potassium hafnium antimonide K₈HfSb₄ (space group Fd3̄m), evaluated at temperature T = 300 K
functional: ML-r²SCAN+rVV10
isotopically pure lattice thermal conductivity: 0.76 W/(m K)

IrSbSe (space group P2₁3), evaluated at temperature T = 300 K
functional: ML-r²SCAN
isotopically pure lattice thermal conductivity: 18.2 W/(m K)

(NF3)2·HF (space group C2), at 300 K
functional: ML-r²SCAN+rVV10
isotopically pure lattice thermal conductivity: 1.08 W/(m K)

magnesium titanium oxide Mg₄Ti₃O₁₀ (space group C2), temperature: 300
functional: ML-r²SCAN
mean lattice thermal conductivity with one isotope of each element at 300 K by the Boltzmann equation in r2SCAN: 6.8 W/(m K)

ScP₃N₆ (space group Fdd2), temperature: 300
functional: ML-r²SCAN
mean lattice thermal conductivity with one isotope of each element at 300 K by the Boltzmann equation in r2SCAN: 12.7 W/(m K)

hafnium titanium cobalt antimonide HfTiCo₂Sb₂ (space group Pm), temperature: 300
functional: ML-r²SCAN
mean lattice thermal conductivity with one isotope of each element at 300 K by the Boltzmann equation in r2SCAN: 15.9 W/(m K)

calcium stannate (space group Cmcm), evaluated at temperature T = 300 K
functional: ML-r²SCAN
isotopically pure lattice thermal conductivity: 12.3 W/(m K)

zinc beryllium telluride Zn₃Be₁₁Te₁₄ (space group P4̄m2), temperature: 300
functional: ML-r²SCAN+rVV10
mean lattice thermal conductivity with one isotope of each element at 300 K by the Boltzmann equation in r2SCAN: 24.2 W/(m K)

PaSbSe₄ (space group C2/m), evaluated at temperature T = 300 K
functional: ML-r²SCAN
isotopically pure lattice thermal conductivity: 2.65 W/(m K)

Li₂B₂Te₃Se (space group C2)
functional: ML-r²SCAN+rVV10
mean lattice thermal conductivity with one isotope of each element at 300 K by the Boltzmann equation in r2SCAN: 6.1 W/(m K)

manganese(III) arsenate (space group Cmmm), evaluated at temperature T = 300 K
functional: ML-r²SCAN+U
isotopically pure lattice thermal conductivity: 31.3 W/(m K)

Fr₃B₄Mo₃P₃O₂₄ (space group P1̄), evaluated at temperature T = 300 K
functional: ML-r²SCAN
isotopically pure lattice thermal conductivity: 0.93 W/(m K)

Li₂Te₂O₇ (space group Imma), evaluated at temperature T = 300 K
functional: ML-r²SCAN
isotopically pure lattice thermal conductivity: 4.8 W/(m K)

zinc silicon nitride (space group P2₁/c), evaluated at temperature T = 300 K
functional: ML-r²SCAN
isotopically pure lattice thermal conductivity: 33 W/(m K)

NaYSi₂O₆ (space group P2₁/c), temperature: 300
functional: ML-r²SCAN
mean lattice thermal conductivity with one isotope of each element at 300 K by the Boltzmann equation in r2SCAN: 2.94 W/(m K)

potassium aluminum gallium oxide KAl₇Ga₆O₁₈ (space group I4̄m2), evaluated at temperature T = 300 K
functional: ML-r²SCAN
isotopically pure lattice thermal conductivity: 5.0 W/(m K)